Surrogate-model predictions

At the estimated r2SCAN level, migration of interstitial Sn in ZrSiO4 (I41/amd) (zircon-type, charge +4) shows a kinetic barrier to long-range diffusion of 1.3 eV.